Surrogate-model predictions

Compound	Theory	Remark	Result
film of Hf(0001) on Co-terminated CoSi(111)	ML-r2SCAN+rVV10	this method has passed no lab check, and failed one on pairs that react	reversible work per unit area to separate the interface into two free surfaces 4.47 J m-2
Nb2C(011) [Pnma]/Zr(0001) [P63/mmc] stack	ML-r2SCAN+rVV10	-	work per unit area to separate the interface into two free surfaces 3.81 J m-2
film of Sr(001) on ε-TaN-type TaN(10−11)	ML-r2SCAN+rVV10	this method has passed no lab check, and failed one on pairs that react	reversible work per unit area to separate the interface into two free surfaces 1.93 J m-2
In(110) [I4/mmm]/Rh2P(110) [Fm-3m] stack	ML-r2SCAN+rVV10	-	work per unit area to separate the interface into two free surfaces 2.54 J m-2
Au(001) on RuB2(110) (ruthenium diboride structure)	ML-r2SCAN+rVV10	this method has passed no lab check, and failed one on pairs that react	reversible work per unit area to separate the interface into two free surfaces 2.95 J m-2
Pd(110) [Fm-3m]/Ir3Si(110) [I4/mcm] stack	ML-r2SCAN+rVV10	-	work per unit area to separate the interface into two free surfaces 4.44 J m-2
Ca3Ti2O7(100) [Cmc21]/GaN(11-20) [P63mc] stack	ML-r2SCAN+rVV10	-	work per unit area to separate the interface into two free surfaces 2.35 J m-2
P63/mmc Zr(10-10) on Pnma Ca2SiO4(110)	ML-r2SCAN+rVV10	this method failed a lab check: work of separation	work per unit area to separate the interface into two free surfaces 1.09 J m-2
I4/mcm TiSb2(101) on Fm-3m SnTe(100)	ML-r2SCAN+rVV10	this method failed a lab check: work of separation	work per unit area to separate the interface into two free surfaces 0.87 J m-2
LaMg3(110) [Fm-3m]/InSe(0001) [R3m] stack	ML-r2SCAN+rVV10	this method failed a lab check: work of separation	work per unit area to separate the interface into two free surfaces 0.99 J m-2
Os(0001) [P63/mmc]/Ta5B6(010) [Cmmm] stack	ML-r2SCAN+rVV10	-	work per unit area to separate the interface into two free surfaces 6.57 J m-2
Pm-3m Ti3InN(110) on Pnma LaYO3(100)	ML-r2SCAN+rVV10	this method failed a lab check: work of separation	work per unit area to separate the interface into two free surfaces 2.41 J m-2
MnBi(10-10) [P63/mmc]/Sc3InN(100) [Pm-3m] stack	ML-r2SCAN+rVV10	-	work per unit area to separate the interface into two free surfaces 1.52 J m-2
CaMg2Sb2(0001) [P-3m1]/Cu2S(101) [P43212] stack	ML-r2SCAN+rVV10	-	work per unit area to separate the interface into two free surfaces 0.74 J m-2
Fd-3m YRh2(100) on R-3m HgIn(11-20)	ML-r2SCAN+rVV10	-	work per unit area to separate the interface into two free surfaces 2.86 J m-2
YB2(10-11) [P6/mmm]/MnPt(101) [P4/mmm] stack	ML-r2SCAN+rVV10	-	work per unit area to separate the interface into two free surfaces 2.93 J m-2
Nb(100) [Im-3m]/AgI(100) [F-43m] stack	ML-r2SCAN+rVV10	this method failed a lab check: work of separation	work per unit area to separate the interface into two free surfaces 1.89 J m-2
CaCl2(110) [Pnnm]/PbI2(0001) [P63mc] stack	ML-r2SCAN+rVV10	-	work per unit area to separate the interface into two free surfaces 0.14 J m-2
Pm-3n V3Sn(100) on Pnma NiSi(001)	ML-r2SCAN+rVV10	-	work per unit area to separate the interface into two free surfaces 3.65 J m-2
I41md TaAs(103) on P6/mmm YSi2(11-20)	ML-r2SCAN+rVV10	-	work per unit area to separate the interface into two free surfaces 1.61 J m-2
NiSb(10-10) [P63/mmc]/TaN(10-10) [P-6m2] stack	ML-r2SCAN+rVV10	-	work per unit area to separate the interface into two free surfaces 0.72 J m-2
MoP2(010) [Cmc21]/TaTe4(100) [P4/mcc] stack	ML-r2SCAN+rVV10	-	work per unit area to separate the interface into two free surfaces 0.49 J m-2
Nb3Si(100) [P42/n]/Nb3Au(100) [Pm-3n] stack	ML-r2SCAN+rVV10	-	work per unit area to separate the interface into two free surfaces 4.83 J m-2
CsCuO(010) [Cmcm]/ScAl3C3(0001) [P63/mmc] stack	ML-r2SCAN+rVV10	-	work per unit area to separate the interface into two free surfaces 1.94 J m-2
NbP(001) [I41md]/BaTe(100) [Fm-3m] stack	ML-r2SCAN+rVV10	this method failed a lab check: work of separation	work per unit area to separate the interface into two free surfaces 1.41 J m-2
SrIn2P2(0001) [P63/mmc]/NaYS2(0001) [R-3m] stack	ML-r2SCAN+rVV10	-	work per unit area to separate the interface into two free surfaces 0.42 J m-2
TaSb2(20-1) [C2/m]/Sr(0001) [P63/mmc] stack	ML-r2SCAN+rVV10	-	work per unit area to separate the interface into two free surfaces 1.79 J m-2
Cd(0001) on CdF2(110) (fluorite structure)	ML-r2SCAN+rVV10	this method failed a lab check: a work of adhesion's change between two substrates	reversible work per unit area to separate the interface into two free surfaces 0.72 J m-2
HoTl(100) [Pm-3m]/SrCaSi(100) [Pnma] stack	ML-r2SCAN+rVV10	this method failed a lab check: work of separation	work per unit area to separate the interface into two free surfaces 1.53 J m-2
ScAuSn(100) [F-43m]/YInO3(10-10) [P63cm] stack	ML-r2SCAN+rVV10	-	work per unit area to separate the interface into two free surfaces 2.22 J m-2
MoO2(001) [P42/mnm]/SrY2O4(001) [Pnma] stack	ML-r2SCAN+rVV10	this method failed a lab check: work of separation	work per unit area to separate the interface into two free surfaces 1.9 J m-2
TbAs(100) [Fm-3m]/Y2Si2O7(110) [C2/m] stack	ML-r2SCAN+rVV10	this method failed a lab check: work of separation	work per unit area to separate the interface into two free surfaces 0.9 J m-2